In place of calculations or measurements, all entries below give a machine-learned model's estimate of what the named method would yield. Some random noise has been added.

When an interface holding F at an areal density of 11.6 nm^-2 between Tl(0001) and rhombohedral MoB2-type MoB2(01-12) (remark: not checked against measurements) is treated with ML-r2SCAN, the work of adhesion (energy per area to part the interface into relaxed surfaces, leaving the impurity where the energy is lower) is 0.8 J/m².
For reference, the ML-r2SCAN+rVV10 relaxed work of separation (impurity left on the energetically preferred surface) for anti-CdI2-type Ta2C(01-12) covered first with 1.2e15 atoms/cm² of O and then with NiAl(110) (remark: this method has passed no lab check, and failed one on pairs that react) is 1.59 J/m².
ML-r2SCAN relaxed work of separation (cost per unit area of detaching the film, with the impurity on the more favourable face) for Ag(111) deposited over Ti at a dose of 1.2e15 cm^-2 on fluorite-type NiSi2(111) (remark: not checked against measurements): 2.2 J/m².
For the Ta(110)/tetragonal zirconia-type ZrO2(001) junction incorporating 2.6 atoms of C per square nanometre (remark: not checked against measurements), the relaxed work of adhesion expected from ML-r2SCAN is about 2.0 J/m2.
In the ML-r2SCAN description of In(101) in contact with VSi-ended V3Si(001) (A15 structure) across an interface containing B at 1/4 monolayer coverage (remark: not checked against measurements), the relaxed separation energy per unit area is about 1.5 J/m2.
Method: ML-r2SCAN; property: relaxed separation energy per unit area; structure: an overlayer of Ru(0001) on MgGa2O4(001) (spinel structure) with 3.6 atoms of B per square nanometre at the buried interface (remark: not checked against measurements); value: 1.5 J/m2.
Density functional theory with ML-r2SCAN puts the work of separation for Ag(001) on WO2(111) (tugarinovite structure) with Si at 0.85 monolayer coverage between them (remark: not checked against measurements) at about 1.0 J/m2.
The relaxed separation energy per unit area that ML-r2SCAN+rVV10 assigns to wurtzite-type GaN(10-10) coated with AgMg(110), with B at a coverage of 0.42 ML at the boundary (remark: this method failed its lab check) is about 1.8 J/m².
Applied to the Ag(111)/Ti-ended Ti5Si3(10-11) (Mn5Si3 structure) junction incorporating an amount of H equivalent to 0.88 ML (remark: not checked against measurements), ML-r2SCAN gives the relaxed separation work (lower of the values for leaving the impurity on the film or on the substrate) as 1.2 J/m².
For the relaxed work of separation (cost per unit area of detaching the film, with the impurity on the more favourable face) of C40-type NbSi2(0001) covered first with N at 1.11 monolayer coverage and then with In(101) (remark: this method has passed no lab check, and failed one on pairs that react), ML-r2SCAN+rVV10 yields about 1.03 J/m2.
Question: For the RuAl(110)/Si3N4(10-10) (β-silicon nitride structure) stack with a sheet density of 9.1e14 N atoms per cm² between the layers (remark: not checked against measurements), what is the work of separation after relaxation in ML-r2SCAN? Answer: 2.1 J/m².
System: a film of Cd(0001) on β-gallia-type Al2O3(100) with 10.2 atoms/nm² of F at the interface (remark: not checked against measurements); functional: ML-r2SCAN; relaxed work of adhesion: about 0.92 J/m².
For Au(111) bonded to Sc2O3(110) (bixbyite structure) with 9.5e14 atoms/cm² of O in between (remark: this method failed a lab check: a work of adhesion's change between two substrates), ML-r2SCAN+rVV10 gives the separation energy per unit area (after relaxation, impurity kept on the side that minimizes the energy) as 1.4 J/m2.
The relaxed adhesion energy (work per area to split the interface, minimized over which surface keeps the impurity) that ML-r2SCAN assigns to YF3(111) (β-YF3 structure) coated with Ni(001), with 1.7 atoms of O per square nanometre at the boundary (remark: not checked against measurements) is about 0.66 J/m2.
Method: ML-r2SCAN+rVV10; property: relaxed film-substrate work of separation; structure: Ru(0001) on rock salt-type NbC(001) with F at an areal density of 2.1 nm^-2 between them (remark: this method has passed no lab check, and failed one on pairs that react); value: 1.8 J/m².
As for the Co(0001)/Mo2C(101) (ζ-Fe2N structure) interface after the addition of 9.4 F atoms per square nanometre (remark: this method has passed no lab check, and failed one on pairs that react), the relaxed film-substrate work of separation with ML-r2SCAN+rVV10 comes out at 0.61 J/m2.
For the Cr(110)/Y2SiO5(001) (X2 oxyorthosilicate structure) interface with 3.5 Zr atoms per square nanometre (remark: not checked against measurements), we find the ML-r2SCAN work of adhesion (energy per area to part the interface into relaxed surfaces, leaving the impurity where the energy is lower) to be 1.80 J/m².
